Sr$_{4}$N$_{2}$Te (Pnnm, No. 58) (at T = 300 K) was studied in ML-r²SCAN, where its lattice part of the thermal conductivity along c equals 1.43 W m-1 K-1.

Within ML-r²SCAN, Zn$_{2}$SnGeAs$_{4}$ (I$\bar{4}$, No. 82) (at T = 300 K) is found to have a lattice part of the thermal conductivity along c of 15.7 W m-1 K-1.

Sr$_{2}$CoP$_{2}$O$_{6}$ (I4/mmm, No. 139) (at T = 300 K) was studied in ML-r²SCAN+U, where its lattice part of the thermal conductivity along c equals 2.24 W m-1 K-1.

Within ML-r²SCAN, KLaW$_{2}$O$_{8}$ (C2/m, No. 12) (at T = 300 K) is found to have a lattice part of the thermal conductivity along c of 2.41 W m-1 K-1.